triclinic yttrium pyrogermanate (P1, #1)
functional: ML-HSE06, on the structure from r2SCAN
optical dielectric constant ε<sub>∞</sub> calculated with HSE06: 3.3